Estimates, from a fitted model

# ML-estimated formation enthalpy [eV per atom]
LuNiRh3 intermetallic is -0.49
MnCo2 intermetallic is -0.12
CaZnBr2Cl2 is -1.9
Li2CdSn intermetallic is -0.35
Sr3N2 is -0.70
chromium tin oxide CrSn5O8 is -1.7
LuO3Mn0.02Rh0.98 is -2.5
FeNO3 is -0.79